Predictions of a model fitted to DFT for known or invented materials (not simulated directly).

Task: estimate the ML-r2SCAN result for Sc6Ta4Ga8Ge3 in I4/mcm.
Answer: states at Fermi level 0.462 per eV per atom